A fitted model's guesses for known or invented materials (not simulated directly)

At the ML-r2SCAN+rVV10 level, Hg3ZnS4 in P3121 shows an effective mass of a hole (m*_h) of 1.24 m_e.

According to ML-r2SCAN, Ta7Ag2Pd6S20 in P2/m has a K_0 of 56 GPa.